# Machine-learning estimates for possibly hypothetical materials (not calculations)

Crystal & Symmetry & Case & Theory & Isotopically pure lattice thermal conductivity [W/(m K)] \\
\hline
Sr3PbBr3 & R-3 & for T = 300 K & ML-r2SCAN+rVV10 & 0.88 \\